Estimates from a network trained on simulations for known or invented materials (not first-principles results).

When the Zr-terminated ZrB2 (0001)/Cd (0001) interface is calculated with ML-r2SCAN+rVV10 (remark: this method failed a lab check), the work of separation is 2.82 J/m².
When TiN(001) on KCl(001) (rock salt structure) is calculated with ML-r2SCAN+rVV10 (remark: this method failed a lab check), the work of separation is 0.30 J/m².
We ran ML-r2SCAN+rVV10 on the LaGaO3 (100)/Fe (110) interface (remark: this method failed a lab check) and found that its work of separation is 2.01 J/m².
We ran ML-r2SCAN+rVV10 on the PbF2 (111)/Ir (001) interface (remark: this method failed a lab check) and found that its work of separation is 0.96 J/m².
When the Ta-terminated Ta2B (001)/Cr (110) interface is calculated with ML-r2SCAN+rVV10 (remark: this method failed a lab check), the work of separation is 4.64 J/m².
We ran ML-r2SCAN+rVV10 on the RuB2 (110)/Tl (0001) interface (remark: this method failed a lab check) and found that its work of separation is 1.60 J/m².
When Sb(0001) on Na2O(111) (antifluorite structure) is calculated with ML-r2SCAN+rVV10 (remark: this method failed a lab check), the work of separation is 0.32 J/m².
When the WSi2 (110)/Pb (111) interface is calculated with ML-r2SCAN+rVV10 (remark: this method failed a lab check), the work of separation is 1.51 J/m².
We ran ML-r2SCAN+rVV10 on the Ni2Si (210)/Co (0001) interface (remark: this method failed a lab check) and found that its work of separation is 4.08 J/m².
When La(111) on CeO2(111) (fluorite structure) is calculated with ML-r2SCAN+rVV10 (remark: this method failed a lab check), the work of separation is 2.37 J/m².
When the Ta-terminated Ta2N (0001)/Ga (010) interface is calculated with ML-r2SCAN+rVV10 (remark: this method failed a lab check), the work of separation is 3.89 J/m².
When Bi(0001) on Li2SiO3(100) (lithium metasilicate structure) is calculated with ML-r2SCAN+rVV10 (remark: this method failed a lab check), the work of separation is 0.22 J/m².
We ran ML-r2SCAN+rVV10 on the VSi2 (0001)/Pb (001) interface (remark: this method failed a lab check) and found that its work of separation is 1.31 J/m².
When the Ta3N5 (011)/Pt (001) interface is calculated with ML-r2SCAN+rVV10 (remark: this method failed a lab check), the work of separation is 2.09 J/m².
When the Mo-terminated Mo2B (001)/Cu (111) interface is calculated with ML-r2SCAN+rVV10 (remark: this method failed a lab check), the work of separation is 4.09 J/m².